Predictions of a model fitted to DFT

Calculations on a body-centered tetragonal In(101)/hexagonal PtSn(10-10) stack with ML-r2SCAN+rVV10 (remark: this method failed a lab check) yield an interfacial work of separation of 1.48 J m⁻².
With ML-RPBE, we obtain for the (103) surface of TiCuSiP (P4/nmm) a N adsorption energy (RPBE) of -0.45 eV.
Calculations on In₀.₇₄Sb₀.₁₅Ge₀.₁₁ metallic glass with ML-r2SCAN+rVV10 (remark: a learned potential made the glass) yield an elastic modulus of 40.2 GPa.
With ML-r2SCAN+rVV10 with HSE06 band edges, we obtain for the Ru(0001)–1L-GeS interface (remark: this method failed a lab check) an n-type Schottky barrier height of 0.87 eV.